Output of a DFT surrogate for real and hypothetical materials

With ML-r²SCAN, we obtain for LaTiRh$_{2}$Al (I$\bar{4}$m2, No. 119) an imaginary part of the interband dielectric function at 2 eV of 20.